compound	space group	theory	remark	result
film of Ag(001) on GeO2(0001) (quartz type)	-	ML-r2SCAN+rVV10 with HSE06 band edges	-	n-type Schottky barrier 0.2 eV
amorphous Ge38Al35Se27	-	ML-r2SCAN+rVV10	a learned potential made the glass	elastic modulus 73 GPa
orthorhombic YZrGa	Pnma	ML-DFT-r2SCAN	-	ħω_p 1.9 eV
tetragonal SrS2 (110) surface	I4/mmm	ML-r2SCAN+U+rVV10	-	ionization energy 4.2 eV